Properties predicted by machine learning for possibly hypothetical materials (not first-principles results).

Calculations on a-C0.42Si0.32H0.26 (1.914 g/cc) with ML-r2SCAN (remark: a learned potential made the glass) yield a total dielectric constant (electronic + ionic) of 6.85.
Calculations on Si0.85B0.13Ca0.02Ox glass with ML-r2SCAN (remark: a learned potential made the glass) yield a total dielectric constant (electronic + ionic) of 3.90.
Calculations on a-Hf0.41Al0.32La0.25Zr0.02O1.715 with ML-r2SCAN (remark: a learned potential made the glass) yield a total dielectric constant (electronic + ionic) of 17.7.
Calculations on a-Sn0.69Hf0.16W0.1Si0.05O2.1 with ML-r2SCAN (remark: a learned potential made the glass) yield a total dielectric constant (electronic + ionic) of 14.5.